# Output of a DFT surrogate for possibly hypothetical materials (not first-principles results)

According to ML-DFT-r2SCAN, WAl3 in C2 has an interband ε2 (0.5 eV) of 15.9.
At the ML-DFT-r2SCAN level, Mg8GeSn2 in C2/m shows an interband ε2 (0.5 eV) of 56.